Surrogate-model predictions

Calculations on the complex formed by substitutional cadmium on the silicon site and substitutional antimony on the silicon site in zinc-blende SiGe (space group F-43m) (chemically ordered alloy) with ML-predicted HSE06 hybrid DFT yield a pair binding energy (Cd_Si^{2-} + Sb_Si^{1+} ⇌ (Cd_Si-Sb_Si)^{1-}, energy cost of separating the pair) of 0.52 eV.
With estimated r2SCAN meta-GGA, we obtain for interstitial boron diffusion in HfO2 (space group P2_1/c) (monoclinic, -1 charge state) a migration barrier of 1.81 eV.
Calculations on I on O's site next to interstitial Cl in Cu2O (space group Pn-3m) with ML-predicted HSE06 hybrid DFT (remark: shallow levels aren't counted) yield a (0/2−) defect level above the top of the valence band of 1.87 eV.
With ML-estimated HSE06 hybrid DFT, we obtain for As on Se's site next to Li on Zn's site in zinc-blende ZnSe (space group F-43m) a pair binding energy (As_Se^{1-} + Li_Zn^{1-} ⇌ (As_Se-Li_Zn)^{2-}, energy cost of separating the pair) of -0.62 eV.
With ML-HSE06 hybrid DFT, we obtain for the complex formed by substitutional fluorine on the nitrogen site and substitutional sulfur on the nitrogen site in α-GaN (remark: shallow levels aren't counted) a (3+/1+) defect level below the bottom of the conduction band of 1.26 eV.
Calculations on the complex formed by substitutional copper on the tungsten site and a carbon interstitial in 2H-WSe2 (space group P6_3/mmc) with ML-predicted HSE06 hybrid DFT (remark: shallow levels aren't counted) yield a (1+/0) defect level above the top of the valence band of 0.27 eV.
With ML-predicted HSE06 hybrid DFT, we obtain for the complex formed by substitutional hafnium on the zinc site and substitutional silicon on the zinc site in ZnTe (space group F-43m) a pair binding energy (EF at the CBM, energy cost of separating the pair) of 0.31 eV.
With ML-predicted HSE06 hybrid DFT, we obtain for the complex formed by substitutional carbon on the calcium site and substitutional magnesium on the calcium site in fluorite CaF2 a pair binding energy (C_Ca^{3+} + Mg_Ca^{1+} ⇌ (C_Ca-Mg_Ca)^{4+}, energy cost of separating the pair) of -0.19 eV.
Calculations on the complex formed by substitutional silver on the indium site and substitutional arsenic on the oxygen site in InGaZnO4 (space group P2/m) (chemically ordered alloy) with ML-estimated HSE06 hybrid DFT (remark: shallow levels aren't counted) yield a (1−/2−) defect level above the top of the valence band of 2.59 eV.
With estimated HSE06 hybrid DFT, we obtain for the complex formed by substitutional phosphorus on the silicon site and a chlorine interstitial in 3C-SiC a pair binding energy (P_Si^{1+} + Cl_i^{1+} ⇌ (P_Si-Cl_i)^{2+}, energy cost of separating the pair) of -0.35 eV.
With ML-estimated HSE06 hybrid DFT, we obtain for the complex formed by substitutional carbon on the oxygen site and a fluorine interstitial in alpha-SnO a pair binding energy (C_O^{0} + F_i^{1-} ⇌ (C_O-F_i)^{1-}, energy cost of separating the pair) of 0.51 eV.
With ML-HSE06 hybrid DFT, we obtain for the complex formed by a fluorine interstitial and a nickel interstitial in monoclinic ZrO2 a pair binding energy (Fermi level at the host's own trapped hole's level, energy cost of separating the pair) of 0 eV.